Estimates for ideal, clean interfaces

surrogate r2SCAN+rVV10 gives TbZn(110) covered by Nb<sub>5</sub>Se<sub>4</sub>(100) a separation work of 1.6 J m-2.

surrogate r2SCAN+rVV10 predicts that PtSb(10-11) covered by Hf<sub>2</sub>Si(001) has a separation work of 4.1 J m-2.

surrogate r2SCAN+rVV10 predicts that IrF<sub>3</sub>(10-14) covered by ThN(100) (remark: this method failed a lab check: work of separation) has a separation work of 4.6 J m-2.

surrogate r2SCAN+rVV10 gives P4/mbm V3B2(110) on I41/amd Sn(100) a separation work of 3.2 J m-2.

surrogate r2SCAN+rVV10 gives RbYS<sub>2</sub>(0001) covered by NbGa<sub>3</sub>(101) (remark: this method failed a lab check: work of separation) a separation work of 0.3 J m-2.

surrogate r2SCAN+rVV10 predicts that I-42m Cu2CdSnTe4(001) on Cmcm InI(001) has a separation work of 0.3 J m-2.

surrogate r2SCAN+rVV10 predicts that cubic GeTe(100) covered by TiO(20-1) (remark: this method failed a lab check: work of separation) has a separation work of 1.7 J m-2.

surrogate r2SCAN+rVV10 gives NbRuSb(100) covered by Zn<sub>2</sub>SnO<sub>4</sub>(001) [spinel (100)] a separation work of 1.9 J m-2.

surrogate r2SCAN+rVV10 predicts that BaNb<sub>4</sub>O<sub>6</sub>(001) covered by ScSi(111) has a separation work of 1.6 J m-2.

surrogate r2SCAN+rVV10 gives CaAg(001) covered by Ta<sub>2</sub>N(11-2-1) a separation work of 2.2 J m-2.

surrogate r2SCAN+rVV10 gives Ba<sub>2</sub>ZrS<sub>4</sub>(001) covered by Ca<sub>2</sub>V<sub>2</sub>O<sub>7</sub>(100) a separation work of 1.1 J m-2.

surrogate r2SCAN+rVV10 predicts that F-43m ZnTe(111)B on R-3 MnTiO3(0001) has a separation work of 0.8 J m-2.

surrogate r2SCAN+rVV10 predicts that NbGe<sub>2</sub>(0001) covered by YCu<sub>5</sub>(11-21) has a separation work of 3 J m-2.

surrogate r2SCAN+rVV10 predicts that CdCl<sub>2</sub>(0001) covered by Gd<sub>3</sub>BiO<sub>3</sub>(20-1) has a separation work of 1.1 J m-2.

surrogate r2SCAN+rVV10 predicts that LuIr<sub>2</sub>(110) covered by HfB<sub>2</sub>(10-11) has a separation work of 4.5 J m-2.

surrogate r2SCAN+rVV10 gives BaMg<sub>2</sub>P<sub>2</sub>(0001) covered by Pd<sub>13</sub>Te<sub>3</sub>(111) (remark: this method failed a lab check: work of separation) a separation work of 2.5 J m-2.

surrogate r2SCAN+rVV10 gives Ru<sub>2</sub>Si(001) covered by TaN(10-11) (P-62m) a separation work of 3.3 J m-2.

surrogate r2SCAN+rVV10 gives Sr(0001) covered by ZrSi<sub>2</sub>(021) a separation work of 1.9 J m-2.

surrogate r2SCAN+rVV10 gives AuZn(110) covered by LaPt<sub>2</sub>(110) a separation work of 2.6 J m-2.

surrogate r2SCAN+rVV10 gives Ca<sub>3</sub>BiN(110) covered by TaSe<sub>3</sub>(001) (remark: this method failed a lab check: work of separation) a separation work of 1.1 J m-2.

surrogate r2SCAN+rVV10 gives AgScO<sub>2</sub>(11-20) covered by hexagonal Co(10-10) (remark: this method failed a lab check: work of separation) a separation work of 1.3 J m-2.

surrogate r2SCAN+rVV10 gives Co<sub>2</sub>Al<sub>9</sub>(001) covered by Mo<sub>2</sub>N(001) a separation work of 3.5 J m-2.

surrogate r2SCAN+rVV10 predicts that GaAs(110) covered by MgAu(111) (remark: this method failed a lab check: work of separation) has a separation work of 1.1 J m-2.

surrogate r2SCAN+rVV10 gives In(101) covered by NbSe<sub>2</sub>(0001) a separation work of 0.9 J m-2.

surrogate r2SCAN+rVV10 predicts that Pd(111) covered by PdSi(011) has a separation work of 3.8 J m-2.

surrogate r2SCAN+rVV10 gives PdTe<sub>2</sub>(0001) covered by TiSi<sub>2</sub>(001) (Fddd) a separation work of 1.5 J m-2.

surrogate r2SCAN+rVV10 gives CoSi<sub>2</sub>(110) covered by Pt<sub>3</sub>Ge(112) a separation work of 3.8 J m-2.

surrogate r2SCAN+rVV10 predicts that Ti<sub>2</sub>GaC(0001) covered by Hf<sub>2</sub>Ge(211) has a separation work of 4 J m-2.

surrogate r2SCAN+rVV10 predicts that NbAs<sub>2</sub>(20-1) covered by AuSn(10-11) has a separation work of 1.6 J m-2.

surrogate r2SCAN+rVV10 predicts that InS(010) covered by SrTiO<sub>3</sub>(110) has a separation work of 0.9 J m-2.

surrogate r2SCAN+rVV10 gives Fm-3m LaTe(100) on P3121 IrGe4(10-11) a separation work of 1.6 J m-2.

surrogate r2SCAN+rVV10 gives FeP<sub>2</sub>(010) covered by Y<sub>2</sub>C(0001) (remark: this method failed a lab check: work of separation) a separation work of 2.9 J m-2.